Estimated by a model fitted to DFT

* 4H-SiC (P6₃mc), substitutional indium impurity at the silicon site complexed with a substitutional arsenic impurity at the silicon site: estimated HSE06 pairing energy (isolated defects minus complex) for (As_{Si}-In_{Si}) (q = +1) from As_{Si} (q = +1) + In_{Si} (q = 0) 0.08 eV